{"formula": "Co4MoHf", "sg": "F-43m, #216", "xc": "ML-r2SCAN", "bulk modulus [GPa]": 203}
{"formula": "Sc3Rh2Cu", "sg": "Cmmm", "xc": "ML-r2SCAN", "bulk modulus [GPa]": 129}
{"formula": "Ru5Sr3O15", "sg": "C2/m, #12", "xc": "ML-r2SCAN", "bulk modulus [GPa]": 112}
{"formula": "GaIn2La2", "sg": "C2/m, #12", "xc": "ML-PBEsol", "bulk modulus [GPa]": 55}
{"formula": "AgLiGe", "sg": "P63/mmc, #194", "xc": "ML-r2SCAN", "bulk modulus [GPa]": 62}
{"formula": "PdAlGeIrTe2", "sg": "P21/c", "xc": "ML-r2SCAN+rVV10", "bulk modulus [GPa]": 101}
{"formula": "Lu2VO5", "sg": "Pna21", "xc": "ML-r2SCAN+U", "bulk modulus [GPa]": 160}
{"formula": "LiFeHf2O6", "sg": "P21/c", "xc": "ML-r2SCAN+U", "bulk modulus [GPa]": 155}
{"formula": "Pt3Ge3Mo2O16", "sg": "P1, #1", "xc": "ML-r2SCAN+U", "bulk modulus [GPa]": 188}
{"formula": "CuPtNiTa", "sg": "I-4m2, #119", "xc": "ML-r2SCAN", "bulk modulus [GPa]": 240}
{"formula": "In26PbN27", "sg": "F-43m, #216", "xc": "ML-r2SCAN", "bulk modulus [GPa]": 142}
{"formula": "Ni9Pa2P", "sg": "P-6m2, #187", "xc": "ML-r2SCAN", "bulk modulus [GPa]": 196}